compound; symmetry; functional; result
Rb2BaF4; Pnma; ML-r2SCAN; F_vib(298 K) -34 meV per atom
Ba4MgAg; P4/mmm; ML-r2SCAN; interband ε_2 at 1 eV 22
ordered Ba0.75Ca0.25Y2; P-1; ML-r2SCAN; average elastic wave velocity v_m 2.0 km/s
Mg2Zr3InPt3; Cmmm; ML-r2SCAN; C33 179 GPa